# Output of a DFT surrogate for real and hypothetical materials (not calculations)

ML-r2SCAN+rVV10 gives B0.61C0.39 glass (ρ = 2.356 g/cm³) (remark: a learned potential made the glass) a Young's modulus of 310 GPa.